Values estimated by a neural network for possibly hypothetical materials (not calculations).

formula; space group; functional; stiffness coefficient c44 [GPa]
orthorhombic Sc2CoRuMg4; Amm2; ML-r2SCAN meta-GGA; 32.0
orthorhombic Sr4SnP2; Cmcm; ML-r2SCAN+rVV10; 15.1
rhombohedral Ti6Nb2As3C4; R-3m; ML-r2SCAN meta-GGA; 150.1
tetragonal Rh5Zn4Ga; P4/mmm; ML-r2SCAN meta-GGA; 110.2
La2Zr2CuAgAu2; P-4m2; ML-r2SCAN meta-GGA; 25.8
tetragonal Ca6YBe8Fe3; I4/mmm; ML-r2SCAN meta-GGA; 20.8
triclinic Hf6RuN; P-1; ML-r2SCAN meta-GGA; 79.1
orthorhombic Sc3CP; Cmmm; ML-r2SCAN meta-GGA; 69.6